compound	symmetry	system	method	remark	result
S3 Se2 Sn1 Y6	C2/m, monoclinic	sulfur vacancy migration, path: the easiest	ML-r²SCAN on a learned potential's paths	-	migration energy ΔEm 2.6 eV
Mg-Mo compound Mg3Mo	P-3m1, trigonal	-	ML-r²SCAN, quasi-harmonic to first order	-	r²SCAN orientation-averaged coefficient of linear thermal expansion at 300 K 15 ppm/K
Ti(0001) on SnO2(110)	-	-	ML-r²SCAN+rVV10 with HSE06 band edges	-	Ec − EF at the interface -0.4 eV
Pm-3m PbTiO3(110) on Pca21 Bi2MoO6(110)	-	-	ML-r²SCAN+rVV10 with HSE06 band edges	-	valence band offset Ev(PbTiO3) − Ev(Bi2MoO6) 0.8 eV
a-Si24.3Al8.1La2.8O64.9	-	-	ML-r²SCAN+rVV10	a learned potential made the glass	modulus of elasticity 73 GPa
LuMg(110) on top of AlInN2(010) [wurtzite (10-10)]	-	-	ML-r²SCAN+rVV10	this method failed a lab check	work of separation 3.1 J/m²
amorphous Hf42La38Y13Cu7 oxide	-	-	ML-DFT-r2SCAN	a learned potential made the glass	static k value 22
Sr2Ir3	Cmce	-	ML-DFT-HSE06	-	estimated electronic band gap 0.0 eV